Estimates for ideal, clean interfaces

[ML-r2SCAN+rVV10] rock-salt LiF (100) with a hexagonal Zr5Al3C (10-10) overlayer (remark: this method failed a lab check: work of separation): work of separation = 0.53 J/m²
[ML-r2SCAN+rVV10] tetragonal Pb2ZrTiO6 (100) [perovskite (110)] with a tetragonal AgInS2 (110) overlayer: work of separation = 0.87 J/m²